Rough figures, taken from calculations and perturbed at random.

The predicted binding energy (positive if they attract) (N_O(+1) + F_i(-1) → N_O–F_i(0)) for N on O's site next to interstitial F in monoclinic HfO2 (P21/c) (remark: N_O–F_i(0) can rearrange into a lower defect; N_O–F_i can rearrange into a lower defect; F_i can rearrange into a lower defect), using approximate PBE0, is about 1.8 eV.
Question: For a carbon–fluorine defect pair (C_Si–F_O) in low quartz (silicon dioxide), what is the binding energy (positive if they attract) (C_Si(0) + F_O(+1) → C_Si–F_O(+1)) in approximate HSE06? Answer: about 2.27 eV.
Estimated binding energy (positive if they attract) (Fermi level at mid-gap) for a carbon–vacancy defect pair (C_P–V_P) in zinc-blende indium(III) phosphide (F-43m) (approximate HSE06): 0.4 eV.
For an arsenic–tin defect pair (As_Ga–Sn_Ga) in zinc-blende gallium(III) arsenide (F-43m), the approximate r2SCAN binding energy (positive if they attract) (As_Ga(+1) + Sn_Ga(+1) → As_Ga–Sn_Ga(+2)) is about -0.07 eV.
Result for a fluorine–selenium defect pair (F_S–Se_S) in 2H-molybdenum disulphide (P63/mmc) (remark: F_S–Se_S(0) has its parts in two layers), approximate HSE06 level, binding energy (positive if they attract) (F_S(0) + Se_S(0) → F_S–Se_S(0)): -0.47 eV.
